Estimated by a model fitted to DFT

{"compound": "wurtzite AlN", "space_group": "P63mc", "system": "As replacing a N atom paired with a Te_N substitution", "method": "ML-HSE06", "binding energy of the +4 complex [eV]": -0.4}
{"compound": "silicon", "system": "Zn substituting for Si immediately neighbouring substitutional In on the Si site", "method": "estimated HSE06", "Fermi-level-dependent binding energy at the valence band's top [eV]": 1.47}
{"compound": "α-quartz SiO2", "space_group": "P3221", "system": "interstitial F next to interstitial Li", "method": "ML-estimated HSE06", "remark": "shallow levels aren't counted", "CBM-referenced depth of ε(+1/0) [eV]": 7.01}
{"compound": "ZrSiO4", "space_group": "I41/amd", "system": "K at an interstitial site immediately neighbouring a single O vacancy", "method": "ML-predicted HSE06", "neutral binding energy [eV]": 1.79}
{"compound": "quartz-type GeO2", "system": "nearest-neighbor pair of S substituting for O and P replacing a Ge atom", "method": "ML-predicted HSE06", "remark": "shallow levels aren't counted", "+3/+1 level relative to the VBM [eV]": 0.73}
{"compound": "CoSi2", "space_group": "Fm-3m", "system": "Cu(Si) diffusing via V(Si), fluorite-type", "method": "ML-r2SCAN", "migration barrier [eV]": 1.69}
{"compound": "α-Al2O3", "system": "As_Al-P_Al pair", "method": "ML-HSE06", "remark": "shallow levels aren't counted", "thermodynamic 0/-2 level above the valence band [eV]": 5.86}
{"compound": "orthorhombic Si2N2O", "system": "Cl on O's site next to Ta on Si's site", "method": "ML-estimated HSE06", "binding energy (positive if they attract) (Fermi level at the conduction band's bottom) [eV]": 0.46}
{"compound": "monoclinic HfO2", "space_group": "P21/c", "system": "Li_Hf-W_Hf complex", "method": "ML-predicted HSE06", "remark": "shallow levels aren't counted", "E(-3/-4) − E_VBM [eV]": 5.62}
{"compound": "β-Ga2O3", "system": "complex of carbon on the gallium site and carbon on the gallium site", "method": "estimated HSE06", "remark": "shallow levels aren't counted", "ε(0/-1) above the valence band maximum [eV]": 3.84}
{"compound": "bixbyite In2O3", "system": "one Mn atom in an interstitial position adjacent to the Ge_In substitutional defect", "method": "estimated HSE06", "binding energy for E_F pinned at mid-gap [eV]": -0.31}
{"compound": "bulk 2H-WS2", "system": "F substituting for S paired with Ga on the S site", "method": "ML-HSE06", "remark": "shallow levels aren't counted", "0/-1 charge-state transition energy above the VBM [eV]": 0.77}